Estimates from a network trained on simulations for known or invented materials (not first-principles results):

[ML-r2SCAN] antimony in iridium at 400 K: ΔG_seg (bulk → GB) = -1.10 eV
[ML-r2SCAN] indium in molybdenum at 850 K: ΔG_seg (bulk → GB) = -0.90 eV
[ML-r2SCAN] molybdenum in aluminum at 800 K: ΔG_seg (bulk → GB) = -0.33 eV
[ML-r2SCAN] Sr in Cu at 750 K: ΔG_seg (bulk → GB) = -1.94 eV
[ML-r2SCAN] Sb in Mo at 800 K: ΔG_seg (bulk → GB) = -1.09 eV
[ML-r2SCAN] sodium in silver at 450 K: ΔG_seg (bulk → GB) = -0.28 eV
[ML-r2SCAN] In in Rh at 800 K: ΔG_seg (bulk → GB) = -0.52 eV
[ML-r2SCAN] cobalt in platinum at 550 K: ΔG_seg (bulk → GB) = 0.04 eV
[ML-r2SCAN] Ti in Ni at 750 K: ΔG_seg (bulk → GB) = -0.39 eV
[ML-r2SCAN] Hf in Cu at 750 K: ΔG_seg (bulk → GB) = -0.83 eV
[ML-r2SCAN] ruthenium in cobalt at 600 K: ΔG_seg (bulk → GB) = -0.23 eV
[ML-r2SCAN] nitrogen in copper at 700 K: ΔG_seg (bulk → GB) = -0.59 eV
[ML-r2SCAN] Sr in Ni at 800 K: ΔG_seg (bulk → GB) = -2.17 eV
[ML-r2SCAN] indium in gold at 850 K: ΔG_seg (bulk → GB) = -0.24 eV
[ML-r2SCAN] platinum in rhodium at 600 K: ΔG_seg (bulk → GB) = -0.22 eV
[ML-r2SCAN] S in Ni at 650 K: ΔG_seg (bulk → GB) = -1.23 eV
[ML-r2SCAN] zirconium in platinum at 750 K: ΔG_seg (bulk → GB) = -0.16 eV
[ML-r2SCAN] phosphorus in nickel at 750 K: ΔG_seg (bulk → GB) = -1.02 eV
[ML-r2SCAN] lanthanum in aluminum at 750 K: ΔG_seg (bulk → GB) = -1.79 eV
[ML-r2SCAN] Tc in Ir at 850 K: ΔG_seg (bulk → GB) = -0.06 eV
[ML-r2SCAN] B in Al at 900 K: ΔG_seg (bulk → GB) = -0.75 eV
[ML-r2SCAN] Sr in Ag at 650 K: ΔG_seg (bulk → GB) = -0.89 eV
[ML-r2SCAN] Zn in an hcp Co matrix (T = 600 K): ΔG_seg (bulk → GB) = -0.13 eV
[ML-r2SCAN] sulfur in iridium at 900 K: ΔG_seg (bulk → GB) = -1.80 eV
[ML-r2SCAN] thallium in gold at 500 K: ΔG_seg (bulk → GB) = -0.40 eV
[ML-r2SCAN] aluminum in palladium at 900 K: ΔG_seg (bulk → GB) = -0.15 eV
[ML-r2SCAN] bismuth in ruthenium at 750 K: ΔG_seg (bulk → GB) = -1.03 eV
[ML-r2SCAN] yttrium in tantalum at 650 K: ΔG_seg (bulk → GB) = -0.95 eV
[ML-r2SCAN] La in Ag at 450 K: ΔG_seg (bulk → GB) = -0.98 eV
[ML-r2SCAN] hydrogen in silver at 600 K: ΔG_seg (bulk → GB) = 0.00 eV
[ML-r2SCAN] potassium in molybdenum at 600 K: ΔG_seg (bulk → GB) = -2.28 eV